Crystal, Symmetry, Functional, Remark, Result
tetragonal LiMn2Ni9, No. 123, ML-r2SCAN, -, enthalpy of formation -0.10 eV atom⁻¹
Ga(010) on Ni2Si(210) (Co2Si structure), -, ML-r²SCAN+rVV10, this method failed a lab check, W_sep 2.62 J m⁻²
RaTc2O8, P-1, "ML-r²SCAN, quasi-harmonic to first order", -, mean linear thermal expansion coefficient at 300 K from r2SCAN 19.8 ppm/K
Fm-3m NbN(100) on P4/ncc Sr3SiO5(100), -, ML-r²SCAN+rVV10, this method failed a lab check, W_sep 0.84 J m⁻²